Surrogate-model predictions

Niobium substituting for aluminum beside nitrogen at an oxygen site in theta-Al2O3 was studied in ML-estimated HSE06 (remark: shallow levels aren't counted), where its +1/0 ionization level above the VBM equals 4.17 eV.

A C_La substitution paired with sulfur substituting for oxygen in hexagonal La2O3 was studied in ML-predicted HSE06 (remark: shallow levels aren't counted), where its ε(+1/-1) above the valence band maximum equals 4.03 eV.